Compound; Space group; System; Functional; Remark; Result
Ag₇Sc₇Mg₁₇Fr₂S₃₂; Cmc2₁, No. 36; temperature: 300; ML-r²SCAN+rVV10; -; direction-averaged phonon thermal conductivity of the isotopically pure crystal at 300 K from the Boltzmann transport equation with r2SCAN 0.94 W m-1 K-1
amorphous Ge–Te–Se–S (25 at.% Ge, 19 at.% Te, 34 at.% Se and 22 at.% S); -; -; ML-r²SCAN+D3; a learned potential made the glass; formation energy E_f -0.13 eV atom⁻¹
amorphous As oxynitride with 54% N; -; -; ML-r²SCAN with HSE06's shift; "a learned potential made the glass; this method failed a lab check"; estimated band gap energy by the Tauc method 3.09 eV
Ga₈Mg₃As₆P₄; P4̄3m, No. 215; Va(P); ML-DD-RSH-CAM; further charges may be stable; (+1/0) level relative to the valence band maximum 1.05 eV
MoZnSr₂O₆(010) surface; P2₁/c, No. 14; -; ML-r²SCAN; -; ionisation energy 6.10 eV
C₁₂H₁₅BN₂; P2₁/m, No. 11; -; ML-r²SCAN+rVV10; -; formation energy from the elements -0.07 eV atom⁻¹
CaB2C6; Fmm2; -; ML-r²SCAN; -; static dielectric constant 13.5
amorphous Si64Al31B5 oxynitride with 62% N; -; -; ML-r²SCAN with HSE06's shift; "a learned potential made the glass; this method failed a lab check"; estimated band gap energy by the Tauc method 4.92 eV
GaP (001)/AuIn₂ interface; -; -; ML-r²SCAN; -; interfacial energy σ 0.90 J/m^2
Ca₂Y₂BeCuSi₂Ni; P1, No. 1; -; ML-r²SCAN; -; estimated E_gap 0.00 eV
a-Mg₀.₆Zr₀.₄O₁.₄ on Ge; -; -; ML-r²SCAN with hybrid band edges; "a learned potential made the glass; this method failed a lab check"; CBO (Mg₀.₆Zr₀.₄O₁.₄ relative to Ge) 2.62 eV
Er₂ZnSe₂O₁₄Te₂; P1̄, No. 2; -; ML-r²SCAN; -; static dielectric constant 9.8